ML-DFT-r2SCAN predicts that ordered Zn0.25Cd0.75O [Cmmm] (at 300 K) has a κ_lat without phonon-isotope scattering of 4 W/(m K).
ML-r2SCAN+rVV10 gives tantalum tetrafluoride [C2/m] an isotopically pure average lattice thermal conductivity at 300 K (r2SCAN, BTE) of 4 W/(m K).
ML-r2SCAN+U predicts that ZrPO3 [R-3] (at 300 K) has a κ_lat without phonon-isotope scattering of 7 W/(m K).
ML-r2SCAN+rVV10 gives CdGa2SnAs4 [I-42m] (at 300 K) a κ_lat without phonon-isotope scattering of 13 W/(m K).
ML-DFT-r2SCAN predicts that YNb3O9 [P2_1/m] has an isotopically pure average lattice thermal conductivity at 300 K (r2SCAN, BTE) of 4 W/(m K).
ML-DFT-r2SCAN predicts that HSr3SbO6 [R-3c] (at 300 K) has a κ_lat without phonon-isotope scattering of 3 W/(m K).
ML-DFT-r2SCAN gives Na3Ca3GaP4 [P6_3mc] an isotopically pure average lattice thermal conductivity at 300 K (r2SCAN, BTE) of 1.6 W/(m K).
ML-DFT-r2SCAN gives LaBeSbO [P4/nmm] (at 300 K) a κ_lat without phonon-isotope scattering of 8 W/(m K).
ML-r2SCAN+U gives TiMn2Ga3Au9O22 [P-3m1] (at 300 K) a κ_lat without phonon-isotope scattering of 8 W/(m K).
ML-DFT-r2SCAN predicts that Zr2CoRhBi2 [Pm] (at 300 K) has a κ_lat without phonon-isotope scattering of 11 W/(m K).
ML-r2SCAN+U gives FeBiAs2O6 [Pmna] (at 300 K) a κ_lat without phonon-isotope scattering of 2.4 W/(m K).
ML-r2SCAN+rVV10 gives iridium triantimonide [P2_1/c] (temperature: 300) an isotopically pure average lattice thermal conductivity at 300 K (r2SCAN, BTE) of 15 W/(m K).
ML-DFT-r2SCAN gives Sr3Mg2Cu2As4 [P-3m1] an isotopically pure average lattice thermal conductivity at 300 K (r2SCAN, BTE) of 4 W/(m K).
ML-DFT-r2SCAN gives CaAl2S4 [Cccm] (at 300 K) a κ_lat without phonon-isotope scattering of 3 W/(m K).
ML-DFT-r2SCAN predicts that MgBr2·9H2O [C2/c] has an isotopically pure average lattice thermal conductivity at 300 K (r2SCAN, BTE) of 1.3 W/(m K).
ML-DFT-r2SCAN gives RbPrTe4 [P4/nbm] an isotopically pure average lattice thermal conductivity at 300 K (r2SCAN, BTE) of 1.1 W/(m K).
ML-DFT-r2SCAN gives ordered Ge0.5Si0.5F3 [C2/c] an isotopically pure average lattice thermal conductivity at 300 K (r2SCAN, BTE) of 1.3 W/(m K).
ML-DFT-r2SCAN predicts that YBiTeO6 [P312] (temperature: 300) has an isotopically pure average lattice thermal conductivity at 300 K (r2SCAN, BTE) of 4 W/(m K).
ML-r2SCAN+rVV10 gives Ag2ScAlTe4 [I-4] (at 300 K) a κ_lat without phonon-isotope scattering of 0.7 W/(m K).
ML-DFT-r2SCAN predicts that Tl2HfW3O12 [Cmm2] (at 300 K) has a κ_lat without phonon-isotope scattering of 1.2 W/(m K).
ML-r2SCAN+rVV10 gives Pd2CdP8 [P2_1/c] (temperature: 300) an isotopically pure average lattice thermal conductivity at 300 K (r2SCAN, BTE) of 1.7 W/(m K).
ML-r2SCAN+rVV10 predicts that BeZn2P2 [I4_1/amd] has an isotopically pure average lattice thermal conductivity at 300 K (r2SCAN, BTE) of 5 W/(m K).
ML-DFT-r2SCAN gives SrLaAlTe4 [P-1] an isotopically pure average lattice thermal conductivity at 300 K (r2SCAN, BTE) of 0.7 W/(m K).
ML-DFT-r2SCAN predicts that Li6Ba3Ta2O11 [Pmma] (at 300 K) has a κ_lat without phonon-isotope scattering of 2.1 W/(m K).
ML-r2SCAN+rVV10 gives RhReS4 [Pmma] (temperature: 300) an isotopically pure average lattice thermal conductivity at 300 K (r2SCAN, BTE) of 48 W/(m K).
ML-DFT-r2SCAN gives samarium orthoantimonate [P-1] an isotopically pure average lattice thermal conductivity at 300 K (r2SCAN, BTE) of 4 W/(m K).
ML-r2SCAN+rVV10 gives Sr3Si2B6O16 [P-1] an isotopically pure average lattice thermal conductivity at 300 K (r2SCAN, BTE) of 5 W/(m K).
ML-DFT-r2SCAN gives CdGa4P4O [R3m] (at 300 K) a κ_lat without phonon-isotope scattering of 21 W/(m K).
ML-DFT-r2SCAN predicts that Tl2AgRhF6 [C2] (at 300 K) has a κ_lat without phonon-isotope scattering of 0.5 W/(m K).
ML-DFT-r2SCAN predicts that SrMg3O4 [Imm2] has an isotopically pure average lattice thermal conductivity at 300 K (r2SCAN, BTE) of 9 W/(m K).
ML-DFT-r2SCAN gives spinel titanium(IV) nitride an isotopically pure average lattice thermal conductivity at 300 K (r2SCAN, BTE) of 6 W/(m K).
ML-r2SCAN+rVV10 gives ordered Mg0.2Zn0.8Se [I-4] (temperature: 300) an isotopically pure average lattice thermal conductivity at 300 K (r2SCAN, BTE) of 14 W/(m K).